bcc Mo, isolated S solute atom by ML-r2SCAN → dissolution energy from the elemental solute 1.2 eV
RbInMo2O8 (Pnma), Rb on In's site by ML-r2SCAN with HSE06 band edges (remark: further charges may be stable) → trap level E_t − E_v (+/0) 1.5 eV
Y2Sc3Si4 (P21/c) by ML-r2SCAN → free-carrier plasma frequency 1.9 eV
Ir(111)/1L-PdS2 contact by ML-r2SCAN+rVV10 with HSE06 band edges (remark: this method failed a lab check) → n-type barrier height 0.7 eV
iron-zirconium-silicon glass (79 at.% Fe, 11 at.% Zr and 10 at.% Si) by ML-r2SCAN (remark: a learned potential made the glass; the modulus is about 15% above a fully relaxed glass's) → Young's modulus E 136 GPa
Li4Cu7IrPtRh7(001) slab (P-421m) by ML-r2SCAN → work function 3.8 eV
In0.125Al0.875As0.625P0.375/CdS interface grown on GaAs(001) by ML-HSE06+SOC (remark: this method failed a lab check) → conduction band lineup (second layer measured from the first layer) -0.8 eV
HfRu on Ge(001) by ML-r2SCAN → specific interfacial energy 1.1 J m⁻²
Sn5S6 (C2/m) by ML-r2SCAN+rVV10 → modulus of elasticity in shear 22 GPa
La3Pt2Si2N3(112) slab (I4/mmm) by ML-r2SCAN → specific surface energy 1.1 J m⁻²
bilayer TaSe2Br2 by ML-r2SCAN+rVV10 (remark: this method failed a lab check) → work of adhesion (W_ad) 0.23 J m⁻²
largely disordered BeZr on amorphous Al2O3 by ML-r2SCAN (remark: a learned potential made the glass; this method failed a lab check) → effective work function 3.6 eV
rhombohedral MoB2(01-12)/B1 NaI(100) interface by ML-r2SCAN+rVV10 with HSE06 band edges (remark: this method failed a lab check) → n-type barrier height 1.7 eV
indium-tellurium-selenium glass (10 at.% In, 56 at.% Te and 34 at.% Se) by ML-r2SCAN+rVV10 (remark: a learned potential made the glass) → E_form -0.1 eV atom⁻¹
Ge13H19SbO2 (Cc) by ML-r2SCAN+rVV10 → m_e* 1.3 m_e
monoclinic TaSb2(001)/cubic BaSe(100) interface by ML-r2SCAN+rVV10 with HSE06 band edges (remark: this method failed a lab check) → n-type barrier height 0.5 eV